Output of a DFT surrogate for known or invented materials:

[ML-DFT-HSE06] Al2 Br1 Cl1 S2(010) (space group Cm), from the bulk band edges: VBM depth below vacuum = 7.88 eV
[ML-DFT-r2SCAN] I8 Sn1 Sr3(001) (space group C2/c): VBM depth below vacuum = 6.35 eV
[ML-HSE06, on the structure from r²SCAN+U] Ag1 Nb3 O14 Tl4 (space group R-3m): clamped-ion dielectric permittivity ε(∞) = 6.04
[ML-r²SCAN+rVV10] Ag1 Dy1 Se2 (space group I41md), paired Dy-on-Se and Se-on-Dy antisites, charge: 0: antisite pair formation energy (nearby sites) = 7.21 eV
[an ML model of a dielectric-dependent hybrid + spin-orbit coupling] interface of YAlxLu1−xO3 (x = 0.25) with BaxSr1−xTiO3 (x = 0.5), coherently strained to (001)-oriented K0.5Ag0.5TaO3 (remark: this method failed a lab check): valence band offset (YAl0.25Lu0.75O3 relative to Ba0.5Sr0.5TiO3) = 0.05 eV
[ML-DFT-PBEsol] K2 O4 Pt1 Ra1 (space group I-4m2): room-temperature resistivity = 84 μΩ-cm
[ML-r²SCAN+rVV10 with HSE06 band edges] hexagonal gallium nitride (11-20) on tetragonal Sr3Ti2O7(001): valence band offset (GaN relative to Sr3Ti2O7) = 1.92 eV
[ML-RPBE] LaHfO (space group P4/nmm), (001) surface: RPBE adsorption energy of O = -2.06 eV